This document contains no calculations or measurements, only machine-learned estimates of what each named method would give. Some random noise has been added.

Applied to the Cu-on-Be substitution with the Si-on-O substitution as its nearest neighbour in BeO, ML-HSE06 gives the association energy (energy released on pairing, with all species neutral) as 3.15 eV.
Question: For an adsorbed Al atom trapped at the S vacancy in monolayer MoS2, what is the binding energy (drop in energy from two distant neutral defects to one neutral pair) in ML-HSE06? Answer: 2.1 eV.
ML-r2SCAN+rVV10 puts the relaxed separation energy per unit area for Ag(111) on fluorite-type NiSi2(111) with 0.14 ML of Si between them (remark: this method has passed no lab check, and failed one on pairs that react) at about 1.8 J/m2.
ML-HSE06 | one H atom in place of a host Si atom directly beside interstitial Fe in SiGe (F-43m) (remark: all defects neutral) | pairwise binding energy | 2.84 eV
What does ML-HSE06 give for the trap binding energy (last interstitial only, all species neutral, positive if trapped) of the complex formed when the W_i defect joins the vacancy-dopant cluster Al3V in germanium? 3.00 eV.
For the relaxed work of adhesion for FeSi-type CoSi(110) covered first with 7.4e14 C atoms per square centimetre and then with Cu(001) (remark: this method has passed no lab check, and failed one on pairs that react), the ML-r2SCAN+rVV10 value is 2.40 J/m2.
The neutral-state binding energy that ML-HSE06 assigns to a complex of Mo on the Zn sublattice and the Ti_i defect at nearest-neighbour separation in wurtzite ZnO is about 0.8 eV.
For the interfacial work of separation (both surfaces relaxed, impurity retained by the one that binds it more strongly) for CeO2(111) (fluorite structure) covered first with N at an areal density of 11.4 nm^-2 and then with Sn(100) (remark: not checked against measurements), the ML-r2SCAN value is 0.1 J/m2.
With the ML-r2SCAN functional, the dopant segregation energy for one C atom in an interstitial position at the interface of Au on Si(110) (remark: an idealized interface) works out to -1.8 eV.
